Surrogate-model predictions

Crystal	Symmetry	Case	Theory	Remark	Result
HfZrO4	Pc	Re–La defect pair (Re_{Zr}–La_{Zr}), an ordered alloy	ML-predicted HSE06	-	complex binding energy for E_F at the CBM (> 0 is attractive) -0.22 eV
diamond-cubic Ge	-	P–F defect pair (P_{Ge}–F_{Ge})	surrogate HSE06	shallow levels aren't counted	trap level E_t − E_v (0/1−) 0.68 eV
alpha-quartz SiO2	-	O–Fe defect pair (O_{i}–Fe_{i})	surrogate HSE06	shallow levels aren't counted	trap level E_t − E_v (2+/1+) 0.57 eV
zinc-blende InP	-	Mn–Li defect pair (Mn_{i}–Li_{i})	ML-predicted HSE06	shallow levels aren't counted	trap depth E_c − E_t (3+/2+) 1.21 eV
α-Al2O3	R-3c	Te–Sn defect pair (Te_{O}–Sn_{Al})	surrogate HSE06	shallow levels aren't counted	trap depth E_c − E_t (4+/3+) 7.88 eV
rutile SnO2	P42/mnm	interstitial Mn next to interstitial vanadium (V, which isn't a vacancy)	estimated HSE06	-	complex binding energy for Mn_{i} (q = 0) + vanadium_{i} (q = +1) ⇌ (Mn_{i}–vanadium_{i}) (q = +1) (> 0 is attractive) 1.05 eV
wurtzite AlN	P63mc	C–Be defect pair (C_{Al}–Be_{Al})	estimated HSE06	-	complex binding energy for Be_{Al} (q = -1) + C_{Al} (q = -1) ⇌ (Be_{Al}–C_{Al}) (q = -2) (> 0 is attractive) 0 eV
wurtzite ZnO	P63mc	As on Zn's site next to S on O's site	surrogate HSE06	shallow levels aren't counted	trap level E_t − E_v (2+/1+) 1.3 eV
4H-SiC	P63mc	H–Fe defect pair (H_{i}–Fe_{i})	ML-estimated HSE06	-	complex binding energy for Fe_{i} (q = +1) + H_{i} (q = -1) ⇌ (Fe_{i}–H_{i}) (q = 0) (> 0 is attractive) 1.33 eV
Cu2O	Pn-3m	W_{i} diffusion, cuprite, q=0	ML-predicted r2SCAN	-	migration barrier 1.03 eV
cubic diamond (C)	-	Au–vacancy pair (v_{C}–Au_{C})	ML-estimated HSE06	-	complex binding energy for Au_{C} (q = +1) + v_{C} (q = 0) ⇌ (Au_{C}–v_{C}) (q = +1) (> 0 is attractive) 7.97 eV
cubic In2O3	-	K–Cl defect pair (K_{i}–Cl_{O})	estimated HSE06	-	complex binding energy for E_F at the CBM (> 0 is attractive) -0.32 eV